Surrogate-model predictions for possibly hypothetical materials:

CdTiO3 (cadmium titanium oxide) (R-3)
functional: ML-DFT-r2SCAN
effective LO phonon energy ħω_LO: 74 meV

CCuFKO3 (Pmc21)
functional: ML-DFT-r2SCAN
effective LO phonon energy ħω_LO: 45 meV

MgTi2CdSe3O3 (Cmm2)
functional: ML-DFT-r2SCAN
effective LO phonon energy ħω_LO: 45 meV

B5CaF3S7 (Cmc21)
functional: ML-DFT-r2SCAN
effective LO phonon energy ħω_LO: 51 meV

Au6Bi6Mg3O36Sr12Te (P-1)
functional: ML-DFT-r2SCAN
effective LO phonon energy ħω_LO: 46 meV

BaO2 (barium oxide) (C2/c)
functional: ML-DFT-r2SCAN
effective LO phonon energy ħω_LO: 41 meV

MgMo2O11Se2 (P-1)
functional: ML-r2SCAN+rVV10 and r2SCAN
effective LO phonon energy ħω_LO: 70 meV

Ho12TiO20 (holmium titanium oxide) (I23)
functional: ML-DFT-r2SCAN
effective LO phonon energy ħω_LO: 64 meV